# Output of a DFT surrogate for known or invented materials (not first-principles results)

With ML-HSE, we obtain for a (11-20) slab of Y3NiSnS7 (P63) (from the bulk band edges) an IP of 4.89 eV.

With ML-r2SCAN with HSE06 band edges, we obtain for Ti3Cu4/cadmium sulfide (000-1) (remark: this method failed a lab check) an n-type Schottky barrier height of 0.32 eV.

Calculations on Hf4Fe16Si7Ge (R3m) with ML-r²SCAN yield an incompressibility of 163 GPa.

With ML-r2SCAN with hybrid band edges, we obtain for amorphous Hf0.8Al0.2O1.38N0.35 on 4H-SiC (remark: a learned potential made the glass; this method failed a lab check) a conduction band offset (Hf0.8Al0.2O1.38N0.35 relative to 4H-SiC) of 0.48 eV.

Calculations on BaCa2H6 (P4/nmm) with ML-r²SCAN yield a high-frequency dielectric constant ε∞ (r2SCAN) of 3.94.

With ML-HSEsol, we obtain for Tl2SBr2Cl4 (I4/m) an optical dielectric constant of 4.79.

With ML-r²SCAN, we obtain for a (10-14) slab of Sc4Co3Pt (R-3m) a ΔE_ads(CO) at the r²SCAN level of -2.66 eV.

Calculations on Ti4O (Cmce) with ML-r²SCAN yield an incompressibility of 150 GPa.